Estimated by a model fitted to DFT

MgB2 (10-10) [P6/mmm]/KO (110) [Cmce] interface; ML-predicted r2SCAN+rVV10 (remark: this method failed a lab check: work of separation); work of separation 2.05 J/m²
ZrH2 (112) [I4/mmm]/TiRe (100) [Pm-3m] interface; ML-predicted r2SCAN+rVV10; work of separation 3.81 J/m²
Mo (110) [Im-3m]/Ru2Si (010) [Pnma] interface; ML-predicted r2SCAN+rVV10; work of separation 5.22 J/m²
Bi (0001) in contact with InTaO4 (−111) (wolframite type); ML-predicted r2SCAN+rVV10 (remark: this method failed a lab check: a work of adhesion's change between two substrates); work of separation 0.43 J/m²
KAlF4 (001) [P4/mbm]/Bi2MgO6 (100) [P42/mnm] interface; ML-predicted r2SCAN+rVV10; work of separation 0.26 J/m²
Pm-3m YMg(110) on R-3c LaAlO3(11-20); ML-predicted r2SCAN+rVV10 (remark: this method failed a lab check: work of separation); work of separation 2.38 J/m²
Ti3Al (0001) [P63/mmc]/Pd3P2S8 (0001) [P-3m1] interface; ML-predicted r2SCAN+rVV10 (remark: this method failed a lab check: work of separation); work of separation 1.53 J/m²
TiGa3 (112) [I4/mmm]/InBi (102) [P4/nmm] interface; ML-predicted r2SCAN+rVV10; work of separation 1.13 J/m²
NiAl (110) in contact with Ga2O3 (11−20) (corundum structure); ML-predicted r2SCAN+rVV10 (remark: this method failed a lab check: a work of adhesion's change between two substrates); work of separation 1.61 J/m²
NbP (001) [I41md]/Cu15Si4 (100) [I-43d] interface; ML-predicted r2SCAN+rVV10; work of separation 3.85 J/m²
NdGa2 (10-11) [P6/mmm]/NiB (110) [Cmcm] interface; ML-predicted r2SCAN+rVV10; work of separation 3.1 J/m²
SmRh (110) [Pm-3m]/Fe2B (001) [I4/mcm] interface; ML-predicted r2SCAN+rVV10; work of separation 3.59 J/m²
ScVO4 (100) [I41/amd]/SnTe (110) [Fm-3m] interface; ML-predicted r2SCAN+rVV10; work of separation 0.53 J/m²
CoGa (111) [Pm-3m]/RhSi (100) [P213] interface; ML-predicted r2SCAN+rVV10; work of separation 3.89 J/m²
CaSe (100) [Fm-3m]/KLaTe2 (10-14) [R-3m] interface; ML-predicted r2SCAN+rVV10; work of separation 0.39 J/m²
Li(110) on Mo2N(100) (anti-anatase structure); ML-predicted r2SCAN+rVV10 (remark: this method has passed no lab check, and failed one on pairs that react); work of separation 2.32 J/m²